Estimates from a network trained on simulations for possibly hypothetical materials (not first-principles results)

* BiAgZn2La2B (No. 194): ML-r2SCAN predicted E_gap 0.00 eV
* Cs2LiErCl6 (P63mc): ML-r2SCAN+rVV10 hole effective mass mh* 3.08 m0
* Rh7Ru3(2-1-12) (No. 157): ML-r2SCAN+rVV10 vacuum work function 5.02 eV
* SnCaS3 (No. 62), H_i: ML-DD-RSH-CAM (remark: further charges may be stable) E(0/-1) - E_VBM 1.96 eV
* Hg15Al7Sr2Rb7Se31 (No. 2): ML-r2SCAN+rVV10 hole effective mass mh* 2.71 m0
* omega-Hf, Au in dilute solid solution: ML-r2SCAN solution enthalpy referenced to the pure solute element -0.45 eV
* ZnTlLiSe2 (No. 156), H_i: an ML model of the study of a defect (r2SCAN+rVV10, against HSE06's band edges) (remark: further charges may be stable) formation energy of the defect with the Fermi level at mid-gap, under growth conditions that favour it 1.60 eV
* Cs2AsBr5 (P212121), (102) surface: ML-r2SCAN+rVV10 ionization potential (IP) 5.98 eV
* Li2CoSnO4 (C2), (010) surface: ML-r2SCAN surface energy γ 1.04 J m⁻²
* MgTe (10-10) covered by Al4CO4 (010): ML-r2SCAN+rVV10 (remark: this method failed a lab check) separation work 0.90 J m⁻²
* TaNpBa2O6(20-1) (No. 12): ML-r2SCAN+rVV10 surface energy γ 1.17 J m⁻²
* V2CrO7 (No. 205): ML-r2SCAN+rVV10 bulk modulus K 68 GPa
* Ca2K2Si5O13 (No. 2): ML-r2SCAN isotopically pure average lattice thermal conductivity at 300 K (r2SCAN, BTE) 1.68 W/(m·K)
* Rh5Hf4Mg (No. 123): ML-r2SCAN formation energy from the elements -0.88 eV per atom
* Nb (110) contact on RbGeI3 (110): ML-r2SCAN+rVV10 with HSE06 band edges (remark: this method failed a lab check) n-SBH 0.66 eV
* a-Ge-Te-S (35 at.% Te and 30 at.% S, balance Ge): ML-r2SCAN with HSE06's shift (remark: a learned potential made the glass; this method failed a lab check) predicted E_Tauc 0.80 eV
* IrAg2NiSrK2F12 (No. 8): ML-r2SCAN hole effective mass mh* 8.0 m0
* Sc (No. 194), Si in dilute solid solution: ML-r2SCAN solution enthalpy referenced to the pure solute element -1.39 eV
* Mo4EuCa3F24 (No. 148): ML-HSE06 predicted E_gap 0.67 eV
* ordered Zn0.875Hg0.125InAsSe (No. 29), temperature: 300: ML-r2SCAN isotopically pure average lattice thermal conductivity at 300 K (r2SCAN, BTE) 3.3 W/(m·K)
* AgSc2TlS4 (No. 63): ML-r2SCAN+rVV10 formation energy from the elements -1.48 eV per atom
* amorphous calcium niobium oxide (Nb/(Ca+Nb) = 0.34): ML-r2SCAN (remark: a learned potential made the glass) static k value 16.2
* NiZr3Sc3Te2 (No. 189): ML-r2SCAN modulus of rigidity (G) 54 GPa
* a-Te-Si-Ge-Ga (15 at.% Si, 8 at.% Ge and 4 at.% Ga, balance Te): ML-r2SCAN+D3 (remark: a learned potential made the glass) predicted band gap Eg excluding band-tail states 1.07 eV